## orthorhombic SrScTi₅Nb₅N₈ [No. 71]
ML-HSE06 results
estimated bandgap energy: 0.00 eV

## orthorhombic K₂BaMgI₆ [No. 36]
ML-HSE06 results
estimated bandgap energy: 4.47 eV

## K4CdPbI6Cl2 [Immm]
ML-HSE06 results
estimated bandgap energy: 3.19 eV

## triclinic CsCuIBr₆ [No. 1]
ML-HSE06 results
estimated bandgap energy: 1.72 eV

## Sb3AsS6 [P2221]
ML-HSE06 results
estimated bandgap energy: 1.61 eV

## TiVO4(NO3) [R-3c]
ML-HSE06 results
estimated bandgap energy: 3.33 eV

## monoclinic CsH₅P₂O₆ [No. 15]
ML-HSE06 results
estimated bandgap energy: 7.90 eV

## rhombohedral YMgO₂F [No. 160]
ML-evGW0 results
estimated bandgap energy: 7.27 eV

## monoclinic Tl₂GeZn₃ [No. 9]
ML-GW (G0W0 from r²SCAN) results
estimated bandgap energy: 0.24 eV

## orthorhombic Ag₅S₃ [No. 63]
ML-HSE06 results
estimated bandgap energy: 0.00 eV

## orthorhombic Sr₂LuFeN₄ [No. 61]
ML-HSE06 results
estimated bandgap energy: 1.21 eV

## orthorhombic Mn₂BiTe [No. 62]
ML-GW (G0W0 from HSE06) results
estimated bandgap energy: 0.74 eV

## orthorhombic MgRu₁₀WO₂₄ [No. 71]
ML-HSE06 results
estimated bandgap energy: 0.30 eV

## monoclinic K₂Sc₂NpS₆ [No. 12]
ML-HSE06 results
estimated bandgap energy: 2.81 eV

## trigonal Si₂Cl [No. 164]
ML-HSE06 results
estimated bandgap energy: 1.41 eV

## monoclinic ordered Ta₀.₅Nb₀.₅SiN₃ [No. 15]
ML-HSE06 results
estimated bandgap energy: 2.20 eV